Machine-learning estimates, not calculations

crystal; theory; remark; work of separation [J/m²]
Pnma CaSnO3(001) on F-43m GaP(110); estimated r2SCAN+rVV10; -; 1.33
Y(0001) on KBr(110) (rock salt structure); estimated r2SCAN+rVV10; this method failed a lab check: a work of adhesion's change between two substrates; 0.59
Fm-3m Pt(100) on F-43m CdS(111)A; estimated r2SCAN+rVV10; this method failed a lab check: work of separation; 2.12
C2/m Ti8Se3 (001) on top of Fm-3m Fe3Si (110); estimated r2SCAN+rVV10; -; 3.15
Pm-3n W (110) on top of P-3m1 PdTe2 (0001); estimated r2SCAN+rVV10; -; 2.69
P63/mmc Zr (0001) on top of I4/mmm WSi2 (001); estimated r2SCAN+rVV10; -; 4.44
Fm-3m ZrN (100) on top of C2/m ZnV2O6 (201); estimated r2SCAN+rVV10; this method failed a lab check: work of separation; 2.35
Pmmn Cu3Al (100) on top of Pnnm OsSb2 (010); estimated r2SCAN+rVV10; this method failed a lab check: work of separation; 1.8
R-3m NaTmS2 (10-14) on top of Pnnm InS (100); estimated r2SCAN+rVV10; -; 0.42
Pm-3m ZrRu(110) on Fm-3m Rb2O(111); estimated r2SCAN+rVV10; this method failed a lab check: work of separation; 0.52
interface between Zr (0001) and calcite-type CaCO3 (10−14); estimated r2SCAN+rVV10; this method failed a lab check: a work of adhesion's change between two substrates; 1.1
Pbcn W2C (111) on top of P213 RuGe (100); estimated r2SCAN+rVV10; this method failed a lab check: work of separation; 3.94